Estimates from a network trained on simulations for materials that may not exist (not simulated directly):

[ML-r2SCAN meta-GGA] orthorhombic Li3InSb2 (Ibam): intraband plasma frequency = 1.2 eV